Pa-3 PdAs2(110) on P63/m Ba4Ta2O9(0001)
functional: ML-r²SCAN+rVV10 with HSE06 band edges
remark: this method failed a lab check
Schottky barrier height for electrons: 3.58 eV